sodium scandium plutonium sulfide (Na2ScPuS4) (P2/m, #10) by ML-r2SCAN and HSE06 → static dielectric constant 14.5
CsTiOF3 (Ama2, #40) by ML-r2SCANh → static dielectric constant 9.8
CuSb2F12 (copper(II) hexafluoroantimonate) (P-1, #2) by ML-r2SCAN+rVV10 and HSE06 → static dielectric constant 4.62
DyScO2F2 (Ama2) by ML-DFT-r2SCAN → static dielectric constant 14.8
aluminum indium gallium arsenide (Al3InGaAs5) (I-4m2, #119) by ML-r2SCANh → static dielectric constant 11.1
indium aluminum antimonide (InAl3Sb4) (P-43m, #215) by ML-r2SCAN and r2SCAN+rVV10 → static dielectric constant 12.5
cesium palladium chloride (CsPd2Cl5) (Imma, #74) by ML-r2SCAN and HSE06 → static dielectric constant 5.61
SiBe2F6 (C2/c) by ML-r2SCAN+U+rVV10 and HSE06 → static dielectric constant 3.98
CoGaB2O6 (C2/c) by ML-r2SCAN+U and HSE06 → static dielectric constant 9.7
nickel gold oxide (NiAu2O4) (I41/a, #88) by ML-r2SCANh → static dielectric constant 10.1
Ca5Mg5P6SO24 (P-1) by ML-DFT-r2SCAN → static dielectric constant 10.0
SrCa3Te4O16 (I213, #199) by ML-r2SCANh → static dielectric constant 10.0
BaMnPoO6 (P-3c1, #165) by ML-r2SCAN and HSE06 → static dielectric constant 12.9
silver mercury bromide (AgHgBr3) (C2/m, #12) by ML-r2SCAN+rVV10 and HSE06 → static dielectric constant 10.0
Ba5SeS4 (I-4m2, #119) by ML-r2SCANh → static dielectric constant 12.8
As2SeS2 (P21/c, #14) by ML-r2SCAN and r2SCAN+rVV10 → static dielectric constant 11.6
Ba2AgCuSe2F2 (P-4m2) by ML-DFT-r2SCAN → static dielectric constant 14.1
cerium hafnium oxide (CeHfO4) (I41/a, #88) by ML-r2SCAN0 → static dielectric constant 35.7
KGaBr4 (potassium tetrabromogallate) (R3c, #161) by ML-r2SCAN and r2SCAN+rVV10 → static dielectric constant 5.37
rhombohedral zinc orthogermanate by ML-DFT-r2SCAN → static dielectric constant 7.7
RbLi7Co2O6 (C2/m) by ML-r2SCAN and HSE06 → static dielectric constant 9.9
silver ruthenium fluoride (AgRuF6) (F-43m, #216) by ML-DFT-r2SCAN → static dielectric constant 5.54
Li6Sn3H12C8N14 (P-1) by ML-DFT-r2SCAN → static dielectric constant 5.92
ScSiNbO6 (P1, #1) by ML-DFT-r2SCAN → static dielectric constant 16.9
In4Se3S (P63mc, #186) by ML-r2SCAN and r2SCAN+rVV10 → static dielectric constant 9.4
NaNi2IO6 (R-3, #148) by ML-r2SCAN+U, with HSE06's ε∞ → static dielectric constant 7.2
Sn(OH)Br (P-421c, #114) by ML-DFT-r2SCAN → static dielectric constant 23.8
rubidium lithium lead selenide (RbLi3PbSe4) (P-1, #2) by ML-DFT-r2SCAN → static dielectric constant 10.0
Ba2Ca2YLuTa2O12 (Fm-3m) by ML-PBE0 → static dielectric constant 38.4
SrS2O7 (strontium pyrosulfate) (P-1, #2) by ML-DFT-r2SCAN → static dielectric constant 4.70
NpBr3 (neptunium(III) bromide) (P63/m, #176) by ML-r2SCAN+rVV10 and HSE06 → static dielectric constant 9.5
Ag2HgSiTe2O2 (C2, #5) by ML-r2SCAN+rVV10 → static dielectric constant 16.2